Properties predicted by machine learning for materials that may not exist (not calculations):

[ML-DFT (r2SCAN)] AlFeRh₄In₂ (R3̄m, no. 166): Im ε_inter at ħω = 1.25 eV = 24.7
[ML-r²SCAN+rVV10] Sr2HgTe3 (Pnma): cell volume per atom = 34.3 Å^3/atom